Estimated by a model fitted to DFT

zinc-blende ZnSe (F-43m), interstitial arsenic (As_i) diffusion, 1- charge state by ML-r²SCAN -> migration barrier 0.75 eV
zinc-blende gallium monophosphide (F-43m), gallium-vacancy-assisted migration of gallium-site silicon, 2- charge state by ML-estimated r²SCAN -> migration barrier 2.58 eV
SiC (F-43m), Sn migration by the vacancy mechanism, 3C, on Si's site, paired with a vacancy of Si, charge 0 by estimated r²SCAN -> migration barrier 5.57 eV
Al2O3 (R-3c), Mo migration by the interstitial mechanism, corundum, charge +1 by ML-predicted HSE06 -> migration barrier 2.76 eV
tetragonal strontium titanium oxide (I4/mcm), interstitial nitrogen (N_i) diffusion, 5+ charge state by ML-r²SCAN -> migration barrier 1.86 eV
zinc-blende ZnTe (F-43m), zinc-vacancy-assisted migration of zinc-site hafnium, 2- charge state by ML-r²SCAN -> migration barrier 1.46 eV
wurtzite aluminium nitride (P63mc), interstitial rhenium (Re_i) diffusion, 3+ charge state by estimated r²SCAN -> migration barrier 2.22 eV
zinc-blende ZnS (F-43m), interstitial bromine (Br_i) diffusion, 3+ charge state by ML-predicted r²SCAN -> migration barrier 1.03 eV
SiGe (F-43m), O migration by the interstitial mechanism, ordered zinc-blende, charge -2 by surrogate r²SCAN -> migration barrier 1.76 eV
orthorhombic yttrium(III) fluoride (Pnma), interstitial germanium (Ge_i) diffusion, 2+ charge state by ML-predicted r²SCAN -> migration barrier 1.38 eV
BeO (P63mc), Sb migration by the interstitial mechanism, wurtzite, charge +1 by surrogate r²SCAN -> migration barrier 1.39 eV
fcc platinum (Fm-3m), interstitial hydrogen (H_i) diffusion by surrogate r²SCAN -> migration barrier 0.61 eV